Estimates, from a fitted model

Columns: ML-estimated heat of formation [eV/atom]; ML-estimated microhardness [gigapascals]; ML-estimated volume per atom [Å³]
Ag2 Mo1 Se4: -0.26, 1.5, 26
DyOF (dysprosium oxide fluoride): -4.2, 6.0, 13.2
CoAu3: 0.10, 2.1, 15.6
N1 Rh4 Yb1: -0.55, 5.0, 13.9
Cl3 K1 Pb1: -1.6, 0.37, 29
H3 N3 W1: -0.15, 2.6, 10.8
KGaBr4: -1.4, 0.54, 34
Al2 In9 La4 N21 Sr9: -0.8, 7.1, 16.3